Estimates, from a fitted model

For each compound: ML-estimated thermal conductivity [W/(m K)]; ML-estimated bulk modulus K [gigapascals]; ML-estimated rigidity [GPa]; ML-estimated Young's modulus [GPa]
TaCoSi = 9.1, 235, 140, 347
NRb3 (P63/mcm) = 1.26, 10.1, 3.2, 8.6
cubic CsLaTi2O6 (Pm-3m, #221) = 2.36, 132, 80, 206
cubic YPdGa (F-43m, #216) = 14.8, 98, 29, 83
Cu3S4I = 1.52, 58, 22, 58
Tl9AsSb2S11 = 0.342, 20.6, 7.2, 19.0
CaLa2As2 = 4.36, 61, 33, 84
Sr3GdInS6 = 0.94, 57, 29, 72
tetragonal SrCaAsS3F (P4/nmm, #129) = 1.03, 40.7, 23, 57
cubic Cu3NbS3.71Se0.29 (P-43m, #215) = 3.30, 44.6, 26, 64
K3TeS3 = 0.90, 17.4, 10, 24.4
Tl3AgSe2 = 0.346, 28.8, 11, 28.5
Li3Nb9N16 = 8.9, 202, 100, 258
cubic TeMgBi (F-43m, #216) = 1.48, 33.7, 17, 42.1
CoI3 = 1.08, 14.0, 8, 21.3
cubic ordered GaSb0.125P0.875 (F-43m, #216) = 20.1, 82, 51, 125
PbPdSe8Ta2 = 2.01, 42.0, 20, 49.5
AsBiSe3 = 0.62, 37.9, 17, 43.2
Ho3Tm2P5 = 5.1, 95, 64, 151
NbCoAl = 9.2, 186, 80, 222
Gd2.99Sn0.01Fe5O12 = 4.61, 157, 71, 184
LiSrF3 = 3.51, 79, 47, 111
NaSr2Er2NbO8 = 1.27, 115, 64, 156
H2PbLi2O4 = 2.57, 48.3, 27, 70